Machine-learning estimates for known or invented materials (not calculations).

amorphous B51Sn49 oxide
functional: ML-r2SCAN with HSE06's shift
remark: a learned potential made the glass; this method failed a lab check
estimated Tauc gap: 3.48 eV

monoclinic Zr8Ga2Ge (space group C2/m)
functional: ML-r2SCAN
formation energy per atom: -0.40 eV atom⁻¹

junction between CdTe and Hg0.375Cd0.625S0.25Te0.75 grown on CdTe(110)
functional: ML-HSE06 + spin-orbit coupling
remark: this method failed a lab check
VBM of CdTe relative to Hg0.375Cd0.625S0.25Te0.75: -0.11 eV

tetragonal Fe3S (space group P4/nmm), (102) slab
functional: ML-r2SCAN
electron work function: 4.40 eV

a-Se32S27As21Si13Ga7
functional: an ML model of a learned potential
mass density: 3.30 g/cm3

cubic Al9FeCu2P9 (space group I-43m)
functional: ML-r2SCAN+rVV10
estimated Eg: 0.76 eV

β-Al1.25Ga0.75O3/β-Al0.25In0.5Ga1.25O3 on β-Al0.75Ga1.25O3(001)
functional: an ML model of a dielectric-dependent hybrid + spin-orbit coupling
remark: this method failed a lab check
VBM of β-Al1.25Ga0.75O3 relative to β-Al0.25In0.5Ga1.25O3: -0.48 eV

Ba2Ga3CuSn2Bi2 (space group Amm2)
functional: ML-r2SCAN+rVV10
ħω_p: 4.25 eV

orthorhombic Ba2Ca4Hf3O10Se2 (space group Cmce)
functional: ML-DD-r2SCANH with spin-orbit coupling
estimated Eg: 4.36 eV

ScPd/Si(111) stack, with interfacial Be
functional: ML-r2SCAN with HSE06 band edges
remark: this method failed a lab check
electron barrier height: 0.35 eV

monoclinic ordered GaSb0.75As0.25 (space group P2_1/c)
functional: ML-r2SCAN
ion-clamped dielectric constant (r²SCAN): 14.9

trigonal Ra3ZnGe2O8 (space group P-3m1)
functional: ML-r2SCAN
hole mass: 4.0 m_0

hexagonal GaGe3N5 (space group P-6), (11-21) slab
functional: ML-r2SCAN
ionisation energy: 5.60 eV

rhombohedral Fe3Ni2 (space group R-3m)
functional: ML-r2SCAN
ħω_p: 6.79 eV

Ta60Nb28B7Pd5 metallic glass
functional: ML-r2SCAN
remark: a learned potential made the glass
mass density: 13.42 g/cm3

amorphous ZnO-doped WO3 (7 mol% ZnO)
functional: ML-r2SCAN with HSE06's shift
remark: a learned potential made the glass; this method failed a lab check
estimated Tauc gap: 3.99 eV

triclinic Ni2Sb2AsPO10 (space group P-1)
functional: ML-r2SCAN+U
electron band mass: 1.93 m_0

Ca4GeReSe2 (space group P2/m)
functional: ML-r2SCAN+rVV10
shear modulus: 29.6 GPa

Ba3Cu3Si4Sn2 (space group P63)
functional: ML-r2SCAN
estimated Eg: 0.00 eV

skutterudite-type NiSb3
functional: ML-r2SCAN
shear modulus: 40.0 GPa

monoclinic La6Ni2Ir (space group Cm)
functional: ML-PBEsol + spin-orbit coupling
bulk resistivity at room temperature: 207 μΩ·cm

a-Se38As27Sn24Te11
functional: ML-r2SCAN with HSE06's shift
remark: a learned potential made the glass; this method failed a lab check
estimated Tauc gap: 0.79 eV

monoclinic Ba4Au2AsSb (space group P2/m)
functional: ML-r2SCAN and r2SCAN+rVV10
ε∞: 10.6

Nb4N5/InAlP2(001) stack
functional: ML-r2SCAN
areal energy density of the interface: 1.38 J/m²